- LaSr on amorphous ZrO2 with 4.5 O/nm² between them: ML-r2SCAN (remark: a learned potential made the glass) W_sep (unrelaxed) 3.8 J/m2
- amorphous hafnium oxide with a crystalline RhIr metal gate, interfacial oxygen 7 nm⁻²: ML-r2SCAN (remark: a learned potential made the glass) W_sep (unrelaxed) 1.6 J/m2
- crystalline AuMo on amorphous HfO2: ML-r2SCAN (remark: a learned potential made the glass) W_sep (unrelaxed) 1.9 J/m2
- largely disordered BeTa on amorphous ZrO2 with 4.5 O/nm² between them: ML-r2SCAN (remark: a learned potential made the glass) W_sep (unrelaxed) 3.6 J/m2
- amorphous zirconia with a crystalline Zr₃Mg metal gate: ML-r2SCAN (remark: a learned potential made the glass) W_sep (unrelaxed) 3.9 J/m2
- amorphous silica with a crystalline OsTi metal gate: ML-r2SCAN (remark: a learned potential made the glass) W_sep (unrelaxed) 2.7 J/m2
- amorphous hafnium oxide with a La₃Ru metal gate: ML-r2SCAN (remark: a learned potential made the glass) W_sep (unrelaxed) 2.9 J/m2
- crystalline Ti3Zn on amorphous ZrO2 with 4.5 O/nm² between them: ML-r2SCAN (remark: a learned potential made the glass) W_sep (unrelaxed) 4.2 J/m2
- amorphous hafnium silicate with an Al₃Zn metal gate: ML-r2SCAN (remark: a learned potential made the glass) W_sep (unrelaxed) 1.2 J/m2
- amorphous hafnium oxide with an InPt metal gate: ML-r2SCAN (remark: a learned potential made the glass) W_sep (unrelaxed) 0.9 J/m2
- amorphous zirconia with a crystalline Ni₃Ti metal gate: ML-r2SCAN (remark: a learned potential made the glass) W_sep (unrelaxed) 3.5 J/m2
- amorphous alumina with a crystalline CrZr metal gate, interfacial oxygen 2 nm⁻²: ML-r2SCAN (remark: a learned potential made the glass) W_sep (unrelaxed) 3.4 J/m2